{"compound": "Li-terminated LiAlO2(101) (γ-LiAlO2 type) with an Ag(001) overlayer", "method": "ML-r²SCAN+rVV10", "remark": "this method failed a lab check", "work of interfacial separation per unit area [J/m²]": 0.55}